Values estimated by a neural network for real and hypothetical materials (not calculations).

Ag3Cd6Ga4O24Zr3 (space group P1) | ML-r²SCANh (remark: without LO-TO splitting) | highest zone-center phonon: 767 cm⁻¹
rock-salt LiF(100)/rhombohedral Ba3Nb2O8(01-12) stack | ML-r²SCAN+rVV10 with HSE06 band edges | valence offset (film less substrate): -2.41 eV